Machine-learning estimates, not calculations

| Compound | Symmetry | System | Theory | Remark | Result |
|---|---|---|---|---|---|
| GeO2 | P42/mnm | Pd migration by the interstitial mechanism, rutile, charge 0 | estimated r2SCAN | - | migration barrier 0.39 eV |
| diamond cubic Si | Fd-3m | Se on Si's site next to interstitial Fe | ML-predicted HSE06 | - | E$_{bind}$ (positive means attraction) for neutral defects 0.57 eV |
| zircon-type ZrSiO$_{4}$ | - | nearest-neighbor Ga$_{\mathrm{Zr}}$–Li$_{\mathrm{Si}}$ pair | ML-predicted HSE06 | shallow levels aren't counted | triple acceptor level (-2/-3) below E$_{c}$ 3.69 eV |
| alpha-aluminum oxide | R$\bar{3}$c, rhombohedral | nearest-neighbor Ge$_{\mathrm{Al}}$–Cu$_{\mathrm{i}}$ pair | ML-HSE06 | shallow levels aren't counted | transition level (+4/+3) above E$_{v}$ 0.25 eV |
| monoclinic hafnia | - | nearest-neighbor Nb$_{\mathrm{Hf}}$–Li$_{\mathrm{i}}$ pair | ML-HSE06 | - | E$_{bind}$ (positive means attraction) for neutral defects 1.45 eV |
| HfSiO4 | I41/amd | Ge on Hf's site next to Mn on Hf's site | surrogate HSE06 | - | E$_{bind}$ (positive means attraction) for (Ge$_{\mathrm{Hf}}$-Mn$_{\mathrm{Hf}}$)$^{-2}$ from Ge$_{\mathrm{Hf}}^{0}$ + Mn$_{\mathrm{Hf}}^{-2}$ 0.17 eV |
| CaF2 | Fm-3m | Ge migration by the interstitial mechanism, fluorite-type, charge +2 | estimated r2SCAN | - | migration barrier 1.86 eV |
| silicon carbide (SiC) | F$\bar{4}$3m, cubic | C-vacancy-assisted migration of C-site Sn, 3C, charge state 0 | estimated HSE06 | - | migration barrier 6.28 eV |
| wurtzite gallium(III) nitride | - | nearest-neighbor Hf$_{\mathrm{Ga}}$–W$_{\mathrm{Ga}}$ pair | ML-estimated HSE06 | shallow levels aren't counted | transition level (+4/+3) above E$_{v}$ 0.71 eV |
| alpha-quartz silicon dioxide | - | nearest-neighbor Cd$_{\mathrm{Si}}$–F$_{\mathrm{O}}$ pair | ML-HSE06 | - | E$_{bind}$ (positive means attraction) for neutral defects 6.6 eV |
| boron nitride (BN) | F$\bar{4}$3m, cubic | nearest-neighbor I$_{\mathrm{N}}$–In$_{\mathrm{B}}$ pair | ML-HSE06 | shallow levels aren't counted | double donor level (+2/+1) above E$_{v}$ 4.57 eV |
| ordered Hf$_{0.5}$Zr$_{0.5}$O$_{2}$ | Pc, monoclinic | nearest-neighbor In$_{\mathrm{Zr}}$–N$_{\mathrm{O}}$ pair, alloy in an ordered configuration | ML-predicted HSE06 | - | E$_{bind}$ (positive means attraction) for (In$_{\mathrm{Zr}}$-N$_{\mathrm{O}}$)$^{+3}$ from In$_{\mathrm{Zr}}^{-1}$ + N$_{\mathrm{O}}^{+4}$ 1.37 eV |